Machine-learning estimates, not calculations

1. R-3m KErTe2(0001) on F-43m AlP(111)B: ML-predicted r²SCAN+rVV10 work per unit area to separate the interface into two free surfaces 0.29 J/m^2
2. germanium dioxide (10-11) [P3121] with an alumina (0001) [R-3c] overlayer: ML-predicted r²SCAN+rVV10 work per unit area to separate the interface into two free surfaces 1.64 J/m^2
3. hafnium monosilicide (001) [Pnma] with a zirconium disilicide (001) [Cmcm] overlayer: ML-predicted r²SCAN+rVV10 work per unit area to separate the interface into two free surfaces 2.38 J/m^2
4. HgIn (01-12) [R-3m] with a tungsten (110) [Im-3m] overlayer: ML-predicted r²SCAN+rVV10 work per unit area to separate the interface into two free surfaces 2.66 J/m^2
5. CuPd (110) in contact with strontium hafnate (001) (orthorhombic perovskite type): ML-predicted r²SCAN+rVV10 (remark: this method failed a lab check: a work of adhesion's change between two substrates) reversible work per unit area to separate the interface into two free surfaces 1.31 J/m^2
6. P21/m HfTe3(001) on Fm-3m YH2(111): ML-predicted r²SCAN+rVV10 work per unit area to separate the interface into two free surfaces 1.2 J/m^2
7. lanthanum oxysulfide (0001) [P-3m1] with a dimolybdenum carbide (101) [Pbcn] overlayer: ML-predicted r²SCAN+rVV10 (remark: this method failed a lab check: work of separation) work per unit area to separate the interface into two free surfaces 1.86 J/m^2
8. I4/mmm Pt2Si(112) on Pm-3m YbIn(100): ML-predicted r²SCAN+rVV10 work per unit area to separate the interface into two free surfaces 3.11 J/m^2
9. V2MoO8 (010) [Cmm2] with a gallium(II) sulfide (0001) [P63/mmc] overlayer: ML-predicted r²SCAN+rVV10 work per unit area to separate the interface into two free surfaces 0.26 J/m^2
10. TaNi3 (001) [Pmmn] with a nickel monoaluminide (110) [Pm-3m] overlayer: ML-predicted r²SCAN+rVV10 work per unit area to separate the interface into two free surfaces 4.02 J/m^2
11. platinum diphosphide (100) [Pa-3] with an erbium arsenide (100) [Fm-3m] overlayer: ML-predicted r²SCAN+rVV10 (remark: this method failed a lab check: work of separation) work per unit area to separate the interface into two free surfaces 1.71 J/m^2
12. Bi3Se4 (0001) [R-3m] with a zirconium digermanide (001) [Cmcm] overlayer: ML-predicted r²SCAN+rVV10 work per unit area to separate the interface into two free surfaces 0.94 J/m^2